# Properties predicted by machine learning for real and hypothetical materials (not simulated directly)

With ML-DFT-r2SCAN, we obtain for monoclinic DyPdAs [C2] (remark: without LO-TO splitting) a highest phonon wavenumber at q = 0 (without LO–TO splitting) of 207 cm-1. Calculations on tetragonal Pr$_{2}$BiN [P4/nmm] with ML-DFT-r2SCAN yield an α$_{V}$/3 at room temperature of 9.7 ×10⁻⁶ K⁻¹. Calculations on tetragonal Ni$_{2}$RhPdGe$_{2}$ [P4mm] with ML-DFT-r2SCAN yield a K$_{0}$ of 194 GPa. Calculations on SrMg2US6 [R3] with ML-r2SCAN+rVV10 yield a hole effective mass m$_{h}$* of 2.91 m_0. Calculations on Sc5In5CoIO20 [C2] with ML-DFT-r2SCAN yield a conduction-band effective mass of 9.6 m_0. With ML-r2SCAN+rVV10, we obtain for non-crystalline Ta–Nb–Y–O (16.9 at.% Ta, 10.5 at.% Nb, 1.7 at.% Y and 70.9 at.% O) (remark: a learned potential made the glass) a gravimetric density of 6.16 g/cc. Calculations on monoclinic Ti$_{2}$HO$_{2}$I$_{3}$ [P2$_{1}$] with ML-r2SCAN+rVV10 yield a conduction-band effective mass of 5.3 m_0. With ML-DFT-r2SCAN, we obtain for a neutral La vacancy in La₃AgSnO₇ [P6₃, no. 173] (μ_La at the La-rich limit) an E$_{form}$ of 11.96 eV. Calculations on Cl$_{\mathrm{S}}$ in rhombohedral P$_{2}$TeS$_{6}$ [R3] with ML-r2SCAN+rVV10 with HSE06 band edges (remark: further charges may be stable) yield an acceptor level (-1/0) above E$_{v}$ of 1.28 eV. Calculations on hexagonal Zr$_{2}$Rh$_{3}$Si [P6$_{3}$/mmc] with ML-DFT-r2SCAN yield an estimated bandgap of 0.00 eV. Calculations on tetragonal BaAu$_{6}$Ge$_{2}$(211) [P4/mmm] with ML-DFT-r2SCAN yield a surface formation energy of 0.65 J/m2. With ML-DFT-r2SCAN, we obtain for neutral V$_{\mathrm{Nb}}$ in orthorhombic Nb$_{11}$Al$_{7}$C$_{3}$ [Amm2] (Nb-rich) an E$_{form}$ of 2.69 eV.